Surrogate-model predictions

With ML-predicted r2SCAN+rVV10, we obtain for a tetragonal Cu2HgGeS4(110)/monoclinic Gd3BiO3(20-1) junction a work of separation W_sep of 1.69 J m-2.

Calculations on a trigonal Sb2Te(0001)/orthorhombic FeB(001) junction with ML-predicted r2SCAN+rVV10 yield a work of separation W_sep of 1.25 J m-2.

With ML-predicted r2SCAN+rVV10, we obtain for P213 CoSi(100) on Pnma PbCl2(100) (remark: this method failed a lab check: work of separation) a work of separation W_sep of 0.86 J m-2.

Calculations on a CaCu5-type YCo5(10-10)/rhombohedral LiCoO2(0001) junction with ML-predicted r2SCAN+rVV10 (remark: this method failed a lab check: work of separation) yield a work of separation W_sep of 1.55 J m-2.

Calculations on a cubic PbTiO3(110)/SiO2(100) (P41212) junction with ML-predicted r2SCAN+rVV10 yield a work of separation W_sep of 2.75 J m-2.

Calculations on a cubic Pd3Sn(111)/tetragonal BiOI(001) junction with ML-predicted r2SCAN+rVV10 (remark: this method failed a lab check: work of separation) yield a work of separation W_sep of 0.51 J m-2.

With ML-predicted r2SCAN+rVV10, we obtain for a hexagonal Zr(0001)/bcc Cs(111) junction a work of separation W_sep of 0.7 J m-2.

With ML-predicted r2SCAN+rVV10, we obtain for Imm2 Cu2SnTe3(121) on R-3 ZnPtF6(01-12) (remark: this method failed a lab check: work of separation) a work of separation W_sep of 0.63 J m-2.